Surrogate-model predictions

[ML-estimated r²SCAN+rVV10] MnSb(101̄1) [P6₃/mmc] on top of MgV₂O₆(001) [C2/m] (remark: this method failed a lab check: work of separation): work of separation (WoS) = 0.9 J m-2
[ML-estimated r²SCAN+rVV10] Bi(0001) on Ni2B(101) (CuAl2 structure) (remark: this method has passed no lab check, and failed one on pairs that react): interfacial cleavage energy = 1.9 J m-2
[ML-estimated r²SCAN+rVV10] NaInSe₂(112̄0) [R3̄m] on top of LaScO₃(001) [Pnma]: work of separation (WoS) = 1.4 J m-2
[ML-estimated r²SCAN+rVV10] CuAu(101)/Sr₂TiO₄(001) (remark: this method failed a lab check: a work of adhesion's change between two substrates): interfacial cleavage energy = 0.9 J m-2
[ML-estimated r²SCAN+rVV10] AlB₂(101̄1) [P6/mmm] on top of Na₂Se(111) [Fm3̄m] (remark: this method failed a lab check: work of separation): work of separation (WoS) = 0.7 J m-2
[ML-estimated r²SCAN+rVV10] C2/m NbSb2(10-1) on P42/nmc HfO2(101) (remark: this method failed a lab check: work of separation): work of separation (WoS) = 0.4 J m-2
[ML-estimated r²SCAN+rVV10] RbTbSe₂(101̄1) [R3̄m] on top of SrZn₂As₂(101̄1) [P3̄m1]: work of separation (WoS) = 0.5 J m-2
[ML-estimated r²SCAN+rVV10] LaZn(110) [Pm3̄m] on top of YNiBi(110) [F4̄3m] (remark: this method failed a lab check: work of separation): work of separation (WoS) = 2 J m-2
[ML-estimated r²SCAN+rVV10] TaN(101̄0) [P6̄2m] on top of CaH₂(001) [Pnma] (remark: this method failed a lab check: work of separation): work of separation (WoS) = 2 J m-2
[ML-estimated r²SCAN+rVV10] W₅Si₃(110) [I4/mcm] on top of LaCd(110) [Pm3̄m]: work of separation (WoS) = 2.7 J m-2
[ML-estimated r²SCAN+rVV10] P63/mmc Tc(0001) on I-42d ZnCN2(110) (remark: this method failed a lab check: work of separation): work of separation (WoS) = 1.3 J m-2
[ML-estimated r²SCAN+rVV10] CoSn(202̄1) [P6/mmm] on top of PtIn₂(111) [Fm3̄m]: work of separation (WoS) = 1.6 J m-2
[ML-estimated r²SCAN+rVV10] TiB(001) [Pnma] on top of MgSiAs₂(001) [I4̄2d] (remark: this method failed a lab check: work of separation): work of separation (WoS) = 2.8 J m-2
[ML-estimated r²SCAN+rVV10] P3121 Te(10-10) on I4/mcm SrS2(001): work of separation (WoS) = 0.3 J m-2
[ML-estimated r²SCAN+rVV10] HgCdO₂(010) [C2/m] on top of HfS₂(0001) [P3̄m1]: work of separation (WoS) = 0.4 J m-2
[ML-estimated r²SCAN+rVV10] MgMoN₂(101̄0) [P6₃/mmc] on top of CrGeTe₃(0001) [R3̄]: work of separation (WoS) = 0.9 J m-2